Surrogate-model predictions:

[ML-r2SCAN meta-GGA] orthorhombic ZnBe3Se3S (Pmn2_1): predicted band gap Eg = 3.52 eV
[ML-r2SCAN with HSE06 band edges] Hf2Si–InAlAs2(001) interface (remark: this method failed a lab check): electron injection barrier = 0.53 eV
[ML-HSE06+SOC] Si/Si0.9375Ge0.0625 on GaAs(001) (remark: this method failed a lab check): valence band discontinuity ΔEv (positive if higher in Si) = -0.03 eV
[ML-r2SCAN+rVV10] amorphous Al47Si30Nb18P5 oxide (remark: a learned potential made the glass): mass density = 3.05 g/cm³
[ML-r2SCAN+rVV10] rhombohedral Sb2As3O5F15 (R3c): formation energy from the elements = -2.10 eV/atom
[ML-r2SCAN+rVV10] Ba3PbS5 (Pnma), (100) surface: E_surf = 0.56 J/m^2
[ML-r2SCAN with HSE06 band edges] MoIr–Cd2SeTe(001) interface (remark: this method failed a lab check): electron injection barrier = 0.18 eV
[ML-r2SCAN with HSE06's shift] amorphous silicon zirconium oxynitride (Zr/(Si+Zr) = 0.46, N/(N+O) = 0.56) (remark: a learned potential made the glass; this method failed a lab check): predicted Tauc gap = 3.49 eV
[ML-r2SCAN+rVV10] monoclinic Mg2PSe (Cm), P and Se on each other's sites, charge: 0: energy required to interchange two atoms on nearby lattice sites = 0.15 eV
[ML-r2SCAN meta-GGA] tetragonal tin (I4_1/amd), dilute Si solute: heat of solution with respect to the pure elemental solute = 0.95 eV
[ML-DFT (PBEsol)] Ti5Cu8Zn3 (Pm-3m): bulk modulus = 148 GPa
[ML-r2SCAN meta-GGA] Bi3Au on a ZrO2 substrate, with 4.5 interfacial O atoms per nm² (remark: a learned potential made the glass; this method failed a lab check): effective gate work function φm,eff = 4.86 eV
[ML-r2SCAN meta-GGA] tetragonal YBi2O4Br (P4/mmm) (remark: without LO-TO splitting): highest phonon wavenumber at q = 0 (without LO–TO splitting) = 538 cm⁻¹
[ML-r2SCAN+rVV10] Mg(0001)/Al2O3(0001) (corundum type) interface (remark: this method failed a lab check): work of separation W_sep = 1.01 J/m^2
[ML-r2SCAN+rVV10 with HSE06 band edges] Pnma SnSe(100) on P-1 HfZrO4(001) [baddeleyite (001)]: valence band discontinuity ΔEv (positive if higher in SnSe) = 3.38 eV
[ML-r2SCAN meta-GGA] cubic palladium (Fm-3m), dilute Cl solute: heat of solution with respect to the pure elemental solute = 0.76 eV